## tetragonal Cs6VReO10 in P-42m, #111
ML-r²SCAN results
effective mass of electrons: 9.6 m₀

## hexagonal SrCa2Y6O12 in P-6, #174
ML-r²SCAN results
effective mass of electrons: 0.84 m₀

## orthorhombic CaNiO2 in Pmc21, #26
ML-r2SCAN+U results
effective mass of electrons: 1.72 m₀

## tetragonal TlHgBrCl2 in P4/mmm, #123
ML-r2SCAN+rVV10 results
effective mass of electrons: 0.30 m₀

## Rb2AuScF6 in I4/m
ML-r²SCAN results
effective mass of electrons: 0.84 m₀

## BiSbOS2 in P4/nmm
ML-r²SCAN results
effective mass of electrons: 0.162 m₀

## tetragonal ErBi2O4Cl in P4/mmm, #123
ML-r²SCAN results
effective mass of electrons: 0.29 m₀

## cubic Rb2VPN4 in F-43m, #216
ML-r²SCAN results
effective mass of electrons: 1.00 m₀

## K3ReClF6 in P4/mbm
ML-r²SCAN results
effective mass of electrons: 27.5 m₀

## La2Eu2TeBr12 in C2/c
ML-r2SCAN+rVV10 results
effective mass of electrons: 7.9 m₀

## monoclinic Ge7H18C6SN3 in P21/c, #14
ML-r2SCAN+rVV10 results
effective mass of electrons: 1.18 m₀

## orthorhombic Cs2(NO3)Br in Imm2, #44
ML-r²SCAN results
effective mass of electrons: 3.9 m₀

## triclinic Fe3B3W2S9O6 in P-1, #2
ML-r2SCAN+U results
effective mass of electrons: 5.5 m₀

## triclinic C38H34Cl2As2Sr in P-1, #2
ML-r2SCAN+rVV10 results
effective mass of electrons: 5.9 m₀

## orthorhombic Ra2NpCeO6 in Pnc2, #30
ML-r²SCAN results
effective mass of electrons: 17.0 m₀

## La3FeNdS7 in R3
ML-r²SCAN results
effective mass of electrons: 8.9 m₀

## triclinic C16H12BrNOS in P-1, #2
ML-r2SCAN+rVV10 results
effective mass of electrons: 6.4 m₀

## orthorhombic Cs2GeAs2 in Ibam, #72
ML-r2SCAN+rVV10 results
effective mass of electrons: 1.23 m₀

## triclinic C22H29BO4 in P1, #1
ML-r2SCAN+rVV10 results
effective mass of electrons: 9.7 m₀

## triclinic C15Li9Cl2NO3 in P-1, #2
ML-r2SCAN+rVV10 results
effective mass of electrons: 1.99 m₀

## monoclinic Al7O2F17 in C2/c, #15
ML-r²SCAN results
effective mass of electrons: 0.60 m₀

## monoclinic TiGe2N4 in P21/m, #11
ML-r²SCAN results
effective mass of electrons: 1.26 m₀

## monoclinic Rb2K3NaI6 in C2/m, #12
ML-r2SCAN+rVV10 results
effective mass of electrons: 0.33 m₀

## orthorhombic RbZnRhSe3 in Pmc21, #26
ML-r²SCAN results
effective mass of electrons: 0.57 m₀

## LaAlH6 in R-3m
ML-r²SCAN results
effective mass of electrons: 0.47 m₀

## orthorhombic Ba2Al3F19 in P2221, #17
ML-r²SCAN results
effective mass of electrons: 19.2 m₀

## triclinic La4Nb2CoCu2O15 in P-1, #2
ML-r2SCAN+U results
effective mass of electrons: 2.62 m₀

## rhombohedral TlNpCl6 in R-3, #148
ML-r2SCAN+rVV10 results
effective mass of electrons: 9.2 m₀

## rhombohedral Sr7Ru2O12 in R32, #155
ML-r²SCAN results
effective mass of electrons: 12.9 m₀

## monoclinic Sc3CuPb4C2O14 in P21/c, #14
ML-r²SCAN results
effective mass of electrons: 3.7 m₀

## Cu3Bi6OsRu2O18 in C2
ML-r2SCAN+rVV10 results
effective mass of electrons: 2.70 m₀

## monoclinic C4H10N2 in P21/c, #14
ML-r2SCAN+rVV10 results
effective mass of electrons: 1.81 m₀